Learned estimates of DFT results for possibly hypothetical materials:

crystal, symmetry, case, method, remark, result
(0001) NaLi₂SF surface, "P3m1, trigonal", -, ML-r²SCAN+rVV10, -, γ_surf 0.50 J m-2
Gd₂Ti₃Ge₄ (gadolinium titanium germanide), "I4̄m2, tetragonal", -, ML-r²SCAN, -, B0 102 GPa
SmCrTeO₆, "P3̄1c, trigonal", "chromium vacancy migration, ion charge: 2, path: the easiest", ML-r²SCAN+U on a learned potential's paths, -, activation barrier for hopping 3.33 eV
Pd₂B deposited on 6H-SiC (0001̄), -, -, ML-r²SCAN, -, interfacial energy γ 1.29 J m-2
CsIr(SO₄)₂, "C2/m, monoclinic", -, ML-HSE06, -, clamped-ion dielectric permittivity ε(∞) 2.81
SnRe2O6, P-31m, at 300 K, ML-r²SCAN+U, -, κL (isotopically pure) 26.1 W/(m·K)
a-Sn₀.₄₉Zn₀.₄₅In₀.₀₆O₁.₅₂, -, -, ML-r²SCAN+rVV10, a learned potential made the glass, Young's modulus of elasticity 116 GPa
FeRh₂Te₄ (iron rhodium telluride), "C2/m, monoclinic", -, ML-r²SCAN+rVV10, -, shear modulus 36.0 GPa
Sr2Al2Si2Te, R-3m, -, ML-r²SCAN, -, B0 50.4 GPa
a-Hf₀.₅₉Y₀.₄₁O₁.₇₉₅, -, -, ML-r²SCAN with HSE06's shift, a learned potential made the glass; this method failed a lab check, predicted E_Tauc 5.49 eV
Ta₅B₆ (010) [Cmmm] contact to Ba₂ZrO₄ (001) [I4/mmm], -, -, ML-r²SCAN+rVV10 with HSE06 band edges, this method failed a lab check, Schottky barrier to the conduction band 0.57 eV
NbO_x-inserted amorphous SiO₂/HfO₂, -, -, ML-r²SCAN, a learned potential made the glass; this method failed a lab check; the HfO2 is largely crystalline, gate threshold voltage shift -0.238 V